Machine-learning estimates for materials that may not exist (not simulated directly).

We ran ML-r2SCAN+rVV10 on monolayer MoSe2 on WSi2(110) and found that its unrelaxed W_sep is 0.84 J/m^2. When the (0001) surface of Ti2SnC [P63/mmc] is calculated with an ML model of the study of adsorption in HSE06+D4 (starting from r2SCAN+rVV10's structures), the E_ads of CO (HSE06+D4) is -3.32 eV. We ran ML-r2SCAN+rVV10 on ordered Hg0.2Zn0.8Se [Cmc2_1, #36] and found that its isotropic average of the lattice thermal conductivity tensor at room temperature without isotopic disorder (phonon Boltzmann equation, r2SCAN meta-GGA) is 2.48 W/(m·K). When ordered Si0.25Sn0.75PF7 [P23, #195] is calculated with ML-DFT-HSE06, the electronic dielectric constant is 2.10. When Ag2TiO3 [I2_12_12_1, #24] is calculated with ML-DFT-r2SCAN, the shear modulus is 15.5 GPa. We ran ML-r2SCAN+U on SrSc2TiBi2O10 [C2] and found that its E_form is -2.66 eV/atom. When the (10-14) surface of Cu2HgPSe3S [R32] is calculated with an ML model of the study of adsorption in HSE06+D4 (starting from r2SCAN's structures), the Cl adsorption energy (HSE06+D4) is -0.44 eV. When the Sc3Si5/AlAs (110) interface is calculated with ML-DFT-r2SCAN, the interface energy is 0.37 J/m^2.